Machine-learning estimates, not calculations

At the surrogate HSE06 level, H_{i} diffusion in rutile SnO2 (#136) (-1 charge state) shows a migration barrier of 0.68 eV.
According to ML-estimated HSE06, the (Cu_{i}–B_{Si}) defect complex in zinc blende Si0.5Ge0.5 (ordered arrangement of the alloy atoms) has an Eb (Fermi energy at the conduction band edge, energy cost of separating the pair) of 0.37 eV.
At the estimated r2SCAN level, the Cl–vacancy pair moving on the N sublattice in rock salt TiN (#225) shows a migration barrier of 3.57 eV.
According to ML-predicted r2SCAN, In_{i} diffusion in polar orthorhombic HfO2 (#29) (+3 charge state) has a migration barrier of 2.02 eV.
According to ML-estimated HSE06, the (Ti_{Ga}–S_{As}) defect complex in zinc blende GaAs (#216) has an Eb ((S_{As}-Ti_{Ga})× from S_{As}• + Ti_{Ga}× + e⁻, energy cost of separating the pair) of 0.3 eV.
At the surrogate HSE06 level, the (Cu_{i}–Nb_{Sc}) defect complex in cubic Sc2O3 (#206) shows an Eb ((Nb_{Sc}-Cu_{i})••• from Nb_{Sc}•• + Cu_{i}•, energy cost of separating the pair) of -0.14 eV.
At the estimated HSE06 level, the (W_{Si}–C_{N}) defect complex in Si2N2O (#36) (remark: shallow levels aren't counted) shows a (0/-) defect level above the top of the valence band of 4.33 eV.
At the ML-HSE06 level, the (Ta_{Zr}–Ta_{Zr}) defect complex in m-ZrO2 shows an Eb (neutral pair from neutral constituents, energy cost of separating the pair) of 0.16 eV.
According to estimated HSE06, the (V_{Zn}–P_{O}) defect complex in InGaZnO4 (#10) (ordered arrangement of the alloy atoms) has an Eb (neutral pair from neutral constituents, energy cost of separating the pair) of 4 eV.
According to ML-estimated HSE06, Hf on Ca's site next to Sb on Ca's site in CaF2 (Fm-3m) (remark: shallow levels aren't counted) has a (2-/3-) defect level above the top of the valence band of 9.07 eV.
At the ML-HSE06 level, Be on Al's site next to Mg on Al's site in α-Al2O3 (R-3c) (remark: shallow levels aren't counted) shows a (-/2-) defect level above the top of the valence band of 1.84 eV.
According to surrogate HSE06, As on Si's site next to Si on N's site in β-Si3N4 (P63/m) has an Eb ((As_{Si}-Si_{N})•• from As_{Si}• + Si_{N}•, energy cost of separating the pair) of 0.53 eV.